Estimated by a model fitted to DFT

Within ML-HSE06, the Re_Ga-Sc_Ga pair in β-Ga2O3 [C2/m] (remark: shallow levels aren't counted) is found to have a position of the +2/+1 level above the VBM of 2.48 eV.
Within ML-predicted HSE06, a lutetium atom occupying a hafnium site beside iodine at an oxygen site in baddeleyite-type HfO2 (remark: shallow levels aren't counted) is found to have a thermodynamic charge transition level (+2/0) from the valence band of 1.4 eV.
The Ca_Cu-N_O pair in cuprite Cu2O was studied in estimated HSE06 (remark: shallow levels aren't counted), where its energy of the +1/0 transition above the valence band top equals 0.16 eV.
Within estimated HSE06, the first-neighbour pair formed by an extra O atom between lattice sites and one Sb atom in place of a host Zn atom in zinc-blende ZnTe (remark: shallow levels aren't counted) is found to have a transition level for 0/-1 relative to the VBM of 1.4 eV.
Within ML-HSE06, Cl replacing a F atom next to an O_i interstitial in fluorite CaF2 (remark: shallow levels aren't counted) is found to have a ε(+1/0) referenced to the valence band edge of 2.09 eV.
As on the O sublattice with Hf at a site normally held by Si as its nearest neighbour in α-quartz SiO2 was studied in surrogate HSE06 (remark: shallow levels aren't counted), where its transition level above valence band (+4/+3) equals 0.73 eV.
A complex of substitutional Y on the Sc sublattice and a Fe atom at an interstitial site in cubic Sc2O3 was studied in ML-estimated HSE06 (remark: shallow levels aren't counted), where its transition level for +3/+2 relative to the VBM equals 1.51 eV.
A complex of a lutetium atom occupying a zinc site and a vacancy on the oxygen site in crystalline InGaZnO4, with Ga and Zn ordered in rows was studied in estimated HSE06 (remark: shallow levels aren't counted), where its transition level above valence band (+3/+1) equals 2.21 eV.
Within surrogate HSE06, fluorine replacing an oxygen atom paired with a cobalt atom at an interstitial site in wurtzite ZnO [P63mc] (remark: shallow levels aren't counted) is found to have a transition level above valence band (+3/+2) of 0.73 eV.
Within estimated HSE06, the Ge_Y-S_O pair in bixbyite Y2O3 (remark: shallow levels aren't counted) is found to have a ε(+5/+3) − E_V of 0.73 eV.
Fe in place of one Be atom beside B substituting for Be in wurtzite BeO was studied in surrogate HSE06 (remark: shallow levels aren't counted), where its energy of the -5/-6 transition above the valence band top equals 9.44 eV.
The Mn_Zr-Re_Zr pair in monoclinic ZrO2 was studied in ML-HSE06 (remark: shallow levels aren't counted), where its transition level above valence band (+3/+2) equals 1.32 eV.
A nearest-neighbor pair of a Na_i interstitial and a Te atom occupying a Si site in diamond cubic Si [Fd-3m] was studied in ML-HSE06 (remark: shallow levels aren't counted), where its transition level above valence band (+3/+2) equals 0.23 eV.
Within ML-predicted HSE06, the 1NN complex of the Li-on-Ge substitution with Ti at a site normally held by Ge in quartz-type GeO2 (remark: shallow levels aren't counted) is found to have a -2/-3 thermodynamic level (from VBM) of 3.62 eV.
The Te_Si-N_i complex in 4H-SiC was studied in ML-predicted HSE06 (remark: shallow levels aren't counted), where its energy of the +2/+1 transition above the valence band top equals 0.46 eV.
The C_Se substitutional defect next to Na at a site normally held by Zn in cubic ZnSe was studied in ML-estimated HSE06 (remark: shallow levels aren't counted), where its location of ε(+1/-1) above the valence band edge equals 0.53 eV.